# Approximate values from a learned model for materials that may not exist (not calculations)

When EuO(NO3) in Aem2 is calculated with ML-r2SCAN+rVV10, the shear modulus of elasticity is 26 GPa.
We ran ML-r2SCAN meta-GGA on orthorhombic Cu₃Al₂Si in Fddd and found that its shear modulus of elasticity is 55 GPa.